ML estimates for materials that may not exist (not simulated directly).

When a-Al2O3 covered by crystalline ScTiN2 is calculated with ML-r2SCAN (remark: a learned potential made the glass; this method failed a lab check), the effective work function is 3.41 eV. We ran ML-r2SCAN on a-Al2O3 covered by Y3Al, with 7 interfacial O atoms per nm² (remark: a learned potential made the glass; this method failed a lab check) and found that its effective work function is 3.16 eV. When a-HfSiO4 covered by largely disordered AlPt is calculated with ML-r2SCAN (remark: a learned potential made the glass; this method failed a lab check), the effective work function is 4.32 eV. We ran ML-r2SCAN on a-ZrO2 covered by NiCo (remark: a learned potential made the glass; this method failed a lab check) and found that its effective work function is 4.37 eV. When a-SiO2 covered by La3Mg is calculated with ML-r2SCAN (remark: a learned potential made the glass; this method failed a lab check), the effective work function is 3.18 eV. We ran ML-r2SCAN on Os3W on amorphous Al2O3 (remark: a learned potential made the glass; this method failed a lab check) and found that its effective work function is 4.50 eV. When a-ZrO2 covered by MoTi, with 4.5 interfacial O atoms per nm² is calculated with ML-r2SCAN (remark: a learned potential made the glass; this method failed a lab check), the effective work function is 3.82 eV. When PdV on amorphous HfO2 is calculated with ML-r2SCAN (remark: a learned potential made the glass; this method failed a lab check), the effective work function is 4.13 eV. We ran ML-r2SCAN on a-SiO2 covered by Ru3Pd (remark: a learned potential made the glass; this method failed a lab check) and found that its effective work function is 4.45 eV. When a-HfO2 covered by crystalline RuTc is calculated with ML-r2SCAN (remark: a learned potential made the glass; this method failed a lab check), the effective work function is 4.36 eV. We ran ML-r2SCAN on a-HfO2 covered by SnTa (remark: a learned potential made the glass; this method failed a lab check) and found that its effective work function is 4.37 eV. When a-SiO2 covered by crystalline HfTiN2 is calculated with ML-r2SCAN (remark: a learned potential made the glass; this method failed a lab check), the effective work function is 3.30 eV. When a-HfO2 covered by YZr is calculated with ML-r2SCAN (remark: a learned potential made the glass; this method failed a lab check), the effective work function is 3.31 eV. When a-Al2O3 covered by MnPt is calculated with ML-r2SCAN (remark: a learned potential made the glass; this method failed a lab check), the effective work function is 4.84 eV. When a-SiO2 covered by Ga3Ti is calculated with ML-r2SCAN (remark: a learned potential made the glass; this method failed a lab check), the effective work function is 4.32 eV. We ran ML-r2SCAN on Ca3Ta on amorphous ZrO2 (remark: a learned potential made the glass; this method failed a lab check) and found that its effective work function is 3.54 eV. When a-Al2O3 covered by crystalline RuZr, with 2 interfacial O atoms per nm² is calculated with ML-r2SCAN (remark: a learned potential made the glass; this method failed a lab check), the effective work function is 3.78 eV. We ran ML-r2SCAN on a-HfO2 covered by LuNb (remark: a learned potential made the glass; this method failed a lab check) and found that its effective work function is 3.32 eV. We ran ML-r2SCAN on a-SiO2 covered by Mn3Nb (remark: a learned potential made the glass; this method failed a lab check) and found that its effective work function is 4.07 eV. When a-ZrO2 covered by Co3Rh is calculated with ML-r2SCAN (remark: a learned potential made the glass; this method failed a lab check), the effective work function is 4.49 eV. We ran ML-r2SCAN on crystalline Zr3AlN4 on amorphous Al2O3 (remark: a learned potential made the glass; this method failed a lab check) and found that its effective work function is 3.95 eV. We ran ML-r2SCAN on a-SiO2 covered by Ag3Bi (remark: a learned potential made the glass; this method failed a lab check) and found that its effective work function is 4.06 eV. We ran ML-r2SCAN on a-HfO2 covered by NiOs (remark: a learned potential made the glass; this method failed a lab check) and found that its effective work function is 4.37 eV. When a-HfO2 covered by crystalline Mo3ZrN4, with 2 interfacial O atoms per nm² is calculated with ML-r2SCAN (remark: a learned potential made the glass; this method failed a lab check), the effective work function is 4.40 eV.